Approximate values from a learned model for known or invented materials (not first-principles results)

formula  space group  case  functional  valence band maximum below the vacuum level [eV]
Cs2SiSb2 (110)  Ibam  -  ML-r²SCAN  2.10
C12H8Br2O  Ccc2  (010) surface  ML-r²SCAN+rVV10  5.33
AcIrSe3  Pnma  (101) surface  ML-r²SCAN  4.66
Sr2Si3O6(TeO3)2  P213  (211) surface  ML-r²SCAN  5.76
Mo3W3Se8S4  Cmcm  (001) surface  ML-r²SCAN+rVV10  5.44
ZnIn2AlSe4 (010)  Cm  -  ML-r²SCAN  5.24
Ag2AuSbS4 (010)  Pmn2_1  -  ML-r²SCAN  5.61
BaSrC3 (100)  C2/m  -  ML-r²SCAN+rVV10  2.78
Ge10As6Pb5S24 (0001)  P-3m1  -  ML-r²SCAN+rVV10  5.90
BaAl2O4  P63  (0001) surface  ML-r²SCAN+rVV10  4.60
chalcopyrite AuInS2 (100)  -  -  ML-r²SCAN  5.60
InSiTe3 (2-1-12)  P-31m  -  ML-r²SCAN+rVV10  5.36
C19H15N3OS (10-1)  P2_1  -  ML-r²SCAN  5.14
Cu3(SeO3)2Cl2 (010)  P-1  -  ML-r²SCAN  6.86
ZnCd3Se4 (101)  I-4  -  ML-r²SCAN  5.94
CrV2O7  P21  (001) surface  ML-r²SCAN+rVV10  8.02
K7Cu7O12(O2)2 (001)  P-1  -  ML-r²SCAN+U  4.55
BaFeO2 (01-12)  R-3m  -  ML-r²SCAN+U  2.69
MgAl2Si3O10 (100)  P-1  -  ML-r²SCAN  7.73
Sr5Sb4O15 (0001)  P-3m1  -  ML-r²SCAN  5.30
LiMgAlTe3 (010)  Cc  -  ML-r²SCAN+rVV10  5.86
Sc3SbS3 (100)  I4_132  -  ML-r²SCAN  4.68
Rb2LaF5  Cmcm  (001) surface  ML-r²SCAN  6.98
CdAl2I8 (11-3)  C2/m  -  ML-r²SCAN+rVV10  6.51
Hg3Zn4Te7  C2  (102) surface  ML-r²SCAN  5.31
Sr2OBr2 (001)  P2_1/m  -  ML-r²SCAN  5.81
Ga2V3S6 (11-20)  P-3m1  -  ML-r²SCAN  4.84
AgIrO2 (111)  P2_1/m  -  ML-r²SCAN  5.07
GaTiSbO6 (021)  Fdd2  -  ML-r²SCAN+rVV10  7.92
MnHgO2  P21/m  (001) surface  ML-r²SCAN  4.95
BaRu2O8 (001)  C2/m  -  ML-r²SCAN  6.35
NaCaMgSiN3 (11-2)  C2/m  -  ML-r²SCAN  3.15